Estimated by a model fitted to DFT

{"formula": "bixbyite Y2O3", "case": "Ar interstitial, q = -2", "xc": "ML-r2SCAN", "rate-limiting migration barrier [eV]": 1.59}
{"formula": "wurtzite GaN", "case": "Li at an interstitial site as a nearest neighbour of F substituting for N", "xc": "estimated HSE06", "remark": "shallow levels aren't counted", "transition level above valence band (+3/+1) [eV]": 1.96}
{"formula": "4H-SiC", "case": "C_i interstitial paired with a Ni_i interstitial", "xc": "estimated HSE06", "remark": "shallow levels aren't counted", "0/-1 charge-state transition energy above the VBM [eV]": 2.55}
{"formula": "cubic diamond (C)", "case": "Mn on the C site paired with a Li interstitial", "xc": "estimated HSE06", "binding energy (positive if they attract) (Fermi level at the conduction band's bottom) [eV]": 2.88}
{"formula": "zinc-blende InP", "sg": "F-43m", "case": "extra, interstitial Cu atom beside substitutional Al on the In sublattice", "xc": "ML-estimated HSE06", "neutral complex dissociation energy [eV]": 0.06}
{"formula": "monoclinic ZrO2", "sg": "P21/c", "case": "Mn at a Zr site beside C substituting for O", "xc": "ML-estimated HSE06", "complex binding energy with E_F at the host's own trapped hole's level [eV]": -0.6}
{"formula": "InGaZnO4", "sg": "P2/m", "case": "Ca on In's site next to Zn on Ga's site, an ordered alloy", "xc": "estimated HSE06", "remark": "shallow levels aren't counted", "thermodynamic +1/0 level above the valence band [eV]": 0.18}
{"formula": "bulk 2H-MoS2", "case": "nearest-neighbor pair of a Na atom at an interstitial site and a N atom occupying a S site", "xc": "ML-estimated HSE06", "fixed-charge binding energy (q = 0) [eV]": 0.72}
{"formula": "rutile GeO2", "sg": "P42/mnm", "case": "P at a site normally held by O directly beside substitutional Sn on the Ge site", "xc": "surrogate HSE06", "energy gain upon P_O(-1) + Sn_Ge(0) → P_O–Sn_Ge(-1) [eV]": 0}
{"formula": "wurtzite BeO", "case": "Se_O-Y_Be complex", "xc": "ML-predicted HSE06", "energy gain upon Se_O(+2) + Y_Be(+1) → Se_O–Y_Be(+3) [eV]": -0.53}
{"formula": "HfZrO4", "sg": "Pc", "case": "complex of Sb occupying one Hf site and the V_Hf defect at nearest-neighbour separation, an ordered alloy", "xc": "ML-predicted HSE06", "remark": "shallow levels aren't counted", "CBM-referenced depth of ε(+1/0) [eV]": 4.13}
{"formula": "zinc-blende GaP", "sg": "F-43m", "case": "nearest-neighbour pair of substitutional Sn on the Ga site and Lu substituting for Ga", "xc": "surrogate HSE06", "reaction energy gain for Lu_Ga(0) + Sn_Ga(+1) → Lu_Ga–Sn_Ga(+1) [eV]": 0}
{"formula": "cubic GaAs", "case": "substitutional S on the As sublattice next to Sc replacing a Ga atom", "xc": "ML-predicted HSE06", "binding energy with pair and constituents neutral [eV]": 0.28}
{"formula": "ceria (CeO2)", "sg": "Fm-3m", "case": "copper on the cerium site paired with a Li_i interstitial", "xc": "estimated HSE06", "binding energy (positive if they attract) (Cu_Ce(+1) + Li_i(+1) → Cu_Ce–Li_i(+2)) [eV]": 0.68}
{"formula": "zinc-blende CdTe", "sg": "F-43m", "case": "one Te atom in place of a host Cd atom adjacent to interstitial Ni", "xc": "surrogate HSE06", "remark": "shallow levels aren't counted", "thermodynamic +2/+1 level above the valence band [eV]": 0.31}
{"formula": "2H-WS2", "sg": "P63/mmc", "case": "one O atom in place of a host S atom immediately neighbouring Mg substituting for W", "xc": "estimated HSE06", "Fermi-level-dependent binding energy at the valence band's top [eV]": 0.88}
{"formula": "bixbyite In2O3", "case": "nearest-neighbour configuration of the Sn_In substitutional defect and one Na atom in an interstitial position", "xc": "ML-estimated HSE06", "pair binding energy at total charge +2 [eV]": -0.34}
{"formula": "cuprite (Cu2O)", "case": "Mo on Cu's site next to Y on Cu's site", "xc": "ML-estimated HSE06", "pair binding energy at total charge 0 [eV]": 0.32}
{"formula": "HfO2", "case": "O-site As with an adjacent O vacancy [+1], polar orthorhombic", "xc": "ML-predicted r2SCAN", "migration barrier [eV]": 1.95}
{"formula": "β-gallium oxide", "sg": "C2/m, monoclinic", "case": "defect pair of Cl on the O site and a vanadium interstitial", "xc": "ML-predicted HSE", "remark": "shallow levels aren't counted", "ε(4+/3+) − Ev [eV]": 1.65}
{"formula": "zircon, ZrSiO4", "case": "nearest-neighbour pair of one Y atom in place of a host Zr atom and a single Ta atom replacing Zr", "xc": "ML-HSE06", "remark": "shallow levels aren't counted", "transition level below conduction band (+1/0) [eV]": 6.38}
{"formula": "CaF2", "sg": "Fm-3m", "case": "Sn on the Ca site paired with a Ca vacancy in the 0 charge state, fluorite-type", "xc": "ML-r2SCAN", "migration barrier [eV]": 2.43}
{"formula": "Ni", "case": "Cd on the Ni site paired with a Ni vacancy, fcc", "xc": "ML-estimated r2SCAN", "migration energy [eV]": 1.36}
{"formula": "hexagonal La2O3", "case": "interstitial Ta atom carrying total charge +5", "xc": "ML-estimated HSE06", "migration enthalpy [eV]": 1.88}
{"formula": "bulk 2H-WSe2", "case": "complex of Sb on the W site and substitutional Sn on the W sublattice", "xc": "ML-HSE06", "remark": "shallow levels aren't counted", "0/-1 transition level relative to the CBM (downward) [eV]": 1.37}
{"formula": "β-Si3N4", "sg": "P63/m", "case": "substitutional O on the N site and the Be-on-Si substitution on neighbouring sites", "xc": "estimated HSE06", "binding energy (positive if they attract) (Be_Si(-2) + O_N(-1) → Be_Si–O_N(-3)) [eV]": -0.77}
{"formula": "wurtzite ZnO", "case": "H_i-Li_i complex", "xc": "ML-HSE06", "remark": "shallow levels aren't counted", "location of ε(+2/0) above the valence band edge [eV]": 2.52}
{"formula": "HfSiO4", "sg": "I41/amd", "case": "1NN complex of Cd occupying one Si site with the Si_Hf substitutional defect", "xc": "estimated HSE06", "remark": "shallow levels aren't counted", "transition level above valence band (-3/-4) [eV]": 6.33}
{"formula": "BN", "sg": "F-43m", "case": "nearest-neighbor pair of substitutional carbon on the boron sublattice and silver on the boron site", "xc": "ML-HSE06", "fixed-charge binding energy for Ag_B(-2) + C_B(+1) → Ag_B–C_B(-1) [eV]": 1.94}
{"formula": "c-Si", "case": "Se_Si-Na_i pair", "xc": "ML-estimated HSE06", "remark": "shallow levels aren't counted", "thermodynamic charge transition level (+1/0) from the valence band [eV]": 1.06}
{"formula": "Al2O3", "sg": "R-3c", "case": "Cd hopping via vacancies, corundum, on Al's site, paired with a vacancy of Al, charge -4", "xc": "ML-predicted r2SCAN", "rate-limiting migration barrier [eV]": 2.49}
{"formula": "rock-salt MgO", "case": "B replacing a Mg atom paired with a C atom at an interstitial site", "xc": "ML-estimated HSE06", "pair binding energy at total charge +5 [eV]": 0.97}